These calculated values have been blurred a little, so none is exact

Compound  Symmetry  Case  Functional  Remark  Result
AlN (aluminum nitride)  -  Mg_Al-Ge_Al  approximate DFT-HSE06  -  binding energy of the complex (Ge_Al⁺¹ + Mg_Al⁰ -> (Ge_Al-Mg_Al)⁺¹, > 0 is attractive) 0.22 eV
monoclinic zirconium dioxide  -  Y_Zr-C_O  approximate DFT-HSE06  -  binding energy of the complex (C_O⁺¹ + Y_Zr⁻¹ -> (C_O-Y_Zr)⁰, > 0 is attractive) 0.63 eV
monoclinic gallium(III) oxide  -  Li_Ga-Al_Ga  approximate DFT-HSE06  -  binding energy of the complex (Al_Ga⁰ + Li_Ga⁻² -> (Al_Ga-Li_Ga)⁻², > 0 is attractive) 0.22 eV
HfSiO₄ (hafnium silicate)  I4₁/amd, tetragonal  Hᵢ-Vac_Si  approximate DFT-HSE06  v_Si(-4) may not be converged; v_Si can rearrange into a lower defect  binding energy of the complex (EF at the CBM, > 0 is attractive) -1.22 eV